Surrogate-model predictions

compound	system	functional	remark	-1/-2 level below the conduction band minimum [eV]
β-Si3N4	Fe on Si's site next to Hf on Si's site	ML-HSE06	shallow levels aren't counted	2.05